Q: What does ML-r2SCAN+rVV10 give for Cs2Sb3As3Te (P2_1/c)?
A: The c-axis hole effective mass is 0.9 m0.

Q: What does ML-r2SCAN meta-GGA give for SiCuLaSeS2 (P-6m2)?
A: The c-axis hole effective mass is 2.0 m0.